Surrogate-model predictions

compound; symmetry; case; method; remark; result
Si-I; -; pair made of substitutional S and substitutional Cl; surrogate HSE06; shallow levels aren't counted; (+/2+) defect level above the top of the valence band 0.56 eV
A-La2O3; -; pair made of Te on the O site and F on the O site; surrogate HSE06; shallow levels aren't counted; (5+/7+) defect level above the top of the valence band 0.7 eV
2H-MoS2; -; pair made of a S-site vacancy and Nb on the Mo site; ML-predicted HSE06; shallow levels aren't counted; (2-/-) defect level above the top of the valence band 1.34 eV
monoclinic HfO2; P21/c; F on O's site next to Li on Hf's site; estimated HSE06; shallow levels aren't counted; (2-/0) defect level above the top of the valence band 1.5 eV
HfSiO4; I41/amd; S on O's site next to Sc on Si's site; ML-predicted HSE06; shallow levels aren't counted; (-/+) defect level above the top of the valence band 2.39 eV
alpha-Al2O3; R-3c; B on Al's site next to C on Al's site; estimated HSE06; shallow levels aren't counted; (5-/4-) defect level above the top of the valence band 7.42 eV
Hf1 O4 Zr1; Pc; pair made of Mg on the Zr site and Mg on the Hf site, modeled as an ordered alloy; estimated HSE06; shallow levels aren't counted; (0/+) defect level above the top of the valence band 0.64 eV
alpha-quartz SiO2; P3221; Ca on Si's site next to interstitial Cu; surrogate HSE06; shallow levels aren't counted; (+/2+) defect level above the top of the valence band 0.5 eV